compound; symmetry; theory; elastic constant C66 [GPa]
Ca2Zn; Pmmn; ML-DFT-r2SCAN; 16.6
AgIn₅Ni₄; #123; ML-DFT-r2SCAN; 61.7
B₃Ir₇Mg; #141; ML-DFT-r2SCAN; 137.0
Co₄N₃Si; #25; ML-DFT-r2SCAN; 102.8
BiNpPt₂Se₂; #14; ML-DFT-r2SCAN; 36.1
B₂CaO₆Sr₂; #12; ML-DFT-r2SCAN; 56.3
Ga2Bi6Sb2Te8Se; C2/m; ML-r2SCAN+rVV10; 21.7
AuCuFe₂Ru₂Ta₆; #123; ML-DFT-r2SCAN; 68.5
FeGe₂N₄Si; #42; ML-DFT-r2SCAN; 84.5
MgNi₆Pt; #123; ML-DFT-r2SCAN; 118.1
K₂O₆Si₂Zn; #15; ML-DFT-r2SCAN; 26.6
Co₄Si₃; #139; ML-DFT-r2SCAN; 123.8